Machine-learning estimates for real and hypothetical materials (not first-principles results):

crystal & symmetry & system & method & migration energy ΔE$_{m}$ [eV] \\
\hline
rhombohedral Nb$_{2}$Sc$_{2}$C$_{3}$ & R-3m, #166 & Sc diffusing interstitially, path: the easiest & ML-r2SCAN on a learned potential's paths & 1.26 \\